formula  symmetry  case  functional  remark  result
CaZn₃P₂  Pmc2₁, No. 26  -  ML-r²SCAN  -  interband imaginary permittivity ε″ at 1.25 eV 5.23
Y₁₂Zr₄Tc₂Pd₉Au₅  I4/mcm, No. 140  -  ML-r²SCAN  probably metallic, and in good metals electrons carry most of the heat  theoretical minimum κL 0.590 W/mK
ZnIn₂O₄ (zinc indate)  Fd-3m, No. 227  In_Zn center, in the growth that favours it most  ML-r²SCAN with HSE06 band edges  further charges may be stable  formation energy in the +1 charge state with the Fermi level at the valence band maximum -3.05 eV
Hf₂Mg₃Sc₃Cu₃Mo  I4/mmm, No. 139  -  ML-r²SCAN  -  imaginary relative permittivity (2nk) at 633 nm 17.9
Y6Si2In  Immm  -  ML-r²SCAN  -  volume-normalized absorption cross section of a small nanosphere in water (400–700 nm) 18.5 μm²/μm³
Rh₃Sn₂Si  P-62m, No. 189  -  ML-r²SCAN  -  ρ0λ along the best axis 11.3 ×10⁻¹⁶ Ω m²
HfZrSeS₃  P-62c, No. 190  at 300 K  ML-r²SCAN+rVV10  -  median free path ℓ of the phonons that carry heat 85 nm
Mg4Nb3Ru2  P-3m1  -  ML-r²SCAN  -  formation energy per atom including spin-orbit coupling -0.07 eV per atom
RbNa₂BiO₅  Immm, No. 71  -  ML-HSE06  -  predicted smallest direct gap including spin–orbit coupling (SOC) 2.73 eV
Ta₂MnV₄Ga  C2, No. 5  -  ML-r²SCAN  -  total solar absorptance of an opaque surface 38.7 %
La₂Pt₄CuAs₃  P-4m2, No. 115  -  ML-r²SCAN  -  reflectance at a wavelength of 450 nm 44.8 %
La₄GePS₂  P2/m, No. 10  -  ML-r²SCAN+rVV10  -  cohesion energy 5.81 eV per atom
MgSbCo  C2/c, No. 15  -  ML-r²SCAN  -  color coordinate L* 71.8
IrSe₆I₃  R-3c, No. 167  -  ML-rev-vdW-DF2  -  average volume per atom 29.9 A^3/atom
amorphous Sn7Ga10Se69Te14  -  -  ML-r²SCAN+rVV10  a learned potential made the glass  mean coordination number 2.5
BaAgZn₂Ga  I4mm, No. 107  -  ML-r²SCAN  -  interband imaginary permittivity ε″ at 1 eV 36.0